Machine-learning estimates, not calculations

| Compound | Case | Functional | Binding energy for neutral defects (> 0 is attractive) [eV] |
|---|---|---|---|
| wurtzite GaN | v_N-K_i associate | ML-estimated HSE | 1.35 |